Surrogate-model predictions

| Formula | Method | W_sep [J/m2] |
|---|---|---|
| Al(110) with a TaN(10-11) [P-6m2] overlayer | ML-estimated r2SCAN+rVV10 | 3.78 |